Properties predicted by machine learning (not calculations).

ML-DFT (r2SCAN) run on Al2Au8Ba [Immm] finished: free-carrier plasma frequency = 4.90 eV
ML-DFT (r2SCAN) run on In4Bi3TeAs3Se5 [Cm] finished: ion-clamped dielectric constant (r²SCAN) = 13.5